ML-r2SCAN+rVV10 gives amorphous La50In37Fe13 oxide (remark: a learned potential made the glass) a formation energy per atom (E<sub>form</sub>) of -2.82 eV atom⁻¹.